Machine-learning estimates, not calculations

formula  functional  remark  work of separation per unit area [J/m²]
FePt (101) [P4/mmm] on top of Ge2As2Te5 (0001) [P-3m1]  estimated r2SCAN+rVV10  this method failed a lab check: work of separation  1.36
Zr2InN (0001) [P6_3/mmc] on top of TbMg (100) [Pm-3m]  estimated r2SCAN+rVV10  -  2.77
Im-3m Ta(110) on Pnma BaCO3(001)  estimated r2SCAN+rVV10  this method failed a lab check: work of separation  0.57
YSi (001) [Cmcm] on top of Sn (100) [I4_1/amd]  estimated r2SCAN+rVV10  -  1.51